crystal  space group  case  theory  remark  result
YTa2Ti10V2B16  C2/c  -  ML-r2SCAN  -  permittivity at 633 nm (ε1) 5.2
Ba₂ScAg₅Se₆  C2/m, #12  -  ML-r2SCAN  -  zero point energy 20.1 meV/atom
Mg₂VSb₃  Cmc2₁, #36  at 300 kelvin  ML-r2SCAN  -  median speed (heat carriers) 1.80 km/s
SmAu₂Al₂  P4/nmm, #129  -  ML-r2SCAN  -  reflectance (650 nm) 57.7 %
CuAl/Si (110) stack, with interfacial S  -  -  ML-r2SCAN with HSE06 band edges  this method failed a lab check  hole barrier 0.68 eV
SrCa₂Ag₂In₂  R3̄m, #166  -  ML-r2SCAN  -  absorption of a small sphere in water (400 to 700 nm) 33.0 μm²/μm³
Y₂Pd₃Zn₄Ga  P4̄m2, #115  -  ML-r2SCAN  -  reflectance (550 nm) 63.7 %
Sc₃Ga₃As₂Pt₂O₁₈  P4₂nm, #102  -  ML-r2SCAN  -  isochoric specific heat at 298 K 0.425 J/(g K)
Rh6CoAl  P4/mmm  -  ML-r2SCAN  -  plasmonic quality −ε1/ε2 at 633 nm 0.67
Nb6Ge2Au5C2  Cmcm  -  ML-r2SCAN  -  reflectance (450 nm) 50.6 %
Ca₂NiAuN  P4/mmm, #123  -  ML-r2SCAN  -  reflectance (550 nm) 48.8 %
V₃Ru₄Cu  R3̄m, #166  -  ML-r2SCAN  -  log moment slope with log volume 7.80